# Learned estimates of DFT results for materials that may not exist (not first-principles results)

When the (10-11) surface of Mn5Ni15S16 [P63mc] is calculated with ML-r²SCAN, the electron work function is 4.9 eV.